Approximate values: calculated results with some random noise added.

Approximate r2SCAN puts the free energy of solute segregation to grain boundaries for Mo in Cu at 750 K at -0.38 eV.
Method: approximate HSE06; property: energy to transfer the dopant from the Si₀.₇₅Ge₀.₂₅ interior to the interface; structure: H as an interstitial at the interface of Si on Si0.75Ge0.25(001) (1.66×10¹⁴ per cm²) (remark: the alloy is an ordered stand-in); value: 0.0 eV.
In approximate r2SCAN+rVV10, the work of separation (WoS) associated with tetragonal BaWO₄(001) with a cubic LuMg(100) overlayer (remark: this method failed a lab check: work of separation) is 0.95 J/m^2.
Next is a substitutional Sb impurity (As or P site) at the In₀.₅Ga₀.₅As/InP(001) interface (1.43×10¹⁴ cm⁻²), where approximate HSE06 puts the change in the band offsets of In₀.₅Ga₀.₅As relative to InP at about 0.0 eV.
For the (N_O + Al_Hf) complex in monoclinic HZO (HfZrO₄) (Pc, monoclinic, alloy in an ordered configuration), approximate HSE06 gives the charge-state transition level (3+/+) referenced to the VBM as 2.4 eV.
Question: For the (Zr_Si + As_Si) complex in low quartz (silica), what is the E_bind (positive if bound) for neutral pair from neutral constituents in approximate HSE06? Answer: 0.1 eV.
Note that the approximate r2SCAN+rVV10 work of adhesion W_adh for rigid separation for single-layer MoSe₂/Ir(100) is 1.16 J/m^2.
Here the free energy of solute segregation to grain boundaries for the Mo(Y) alloy at 550 K is given by approximate r2SCAN as about -1.41 eV.
Within approximate r2SCAN+rVV10 with HSE06 band edges, the electron barrier from LaYO₃ into BaZrO₃ for cubic BaZrO₃(110) on orthorhombic LaYO₃(100) comes to about -1.97 eV.
Modelling the IrSb/HfO₂ interface (remark: a learned potential made the glass) with approximate r2SCAN, one finds that the work of adhesion W_ad for rigid separation is about 0.28 J/m^2.
When the (Be_Si + As_Si) complex in 4H-silicon carbide (P6₃mc, hexagonal) is treated with approximate HSE06, the E_bind (positive if bound) for neutral pair from neutral constituents is about 3.6 eV.
We report the approximate r2SCAN work of adhesion W_ad for rigid separation for the Al₃Sb/Al₂O₃ interface (remark: a learned potential made the glass) as 1.51 J/m^2.
Evaluating the E_m along [0 0 1] for diffusion of the Y_Hf-V_Hf complex in polar orthorhombic hafnia (net charge -5) (remark: The r2SCAN search in the smaller supercell gave a path whose top lies 0.7 eV above this path's highest saddle in that same cell; The guest and the vacancy have formal charges of one sign, so they may repel, and be kept together only by the definition) with approximate HSE06 gives 2.1 eV.
Checked the approximate r2SCAN energy to transfer the dopant from the Si₀.₅Ge₀.₅ interior to the interface for Na as an interstitial at the interface of Si0.5Ge0.5 on Si(001) (0.84×10¹⁴ per cm²) (remark: the alloy is an ordered stand-in) and got about 0.03 eV.
Checked the approximate r2SCAN+rVV10 with HSE06 band edges hole barrier from AgAlTe₂ into Sr₃GaN₃ for tetragonal AgAlTe₂(101) on hexagonal Sr₃GaN₃(101̄1) and got about -0.53 eV.
In the case of 3C-SiC(110) contacted by YGa₂ (remark: this method failed its lab check), the barrier height Φ_Bp from approximate r2SCAN with HSE06 band edges is about 1.57 eV.
